A fitted model's guesses (not first-principles results):

We ran ML-r²SCAN+rVV10 on a-SnO2-SiO2-Y2O3 (molar ratio 91.3:6.2:2.6) (remark: a learned potential made the glass) and found that its density is 6.27 g/cm³.